Learned estimates of DFT results (not first-principles results).

With ML-r²SCAN, we obtain for Y2MnB3 (Cmcm) a density of states at the Fermi level of 0.35 per eV per atom.
Calculations on Ac$_2$Ir$_2$S$_7$ (Fd$\bar{3}$m) with ML-r²SCAN yield an abs((N_↑ − N_↓)/(N_↑ + N_↓)) at E$_F$ of 29 %.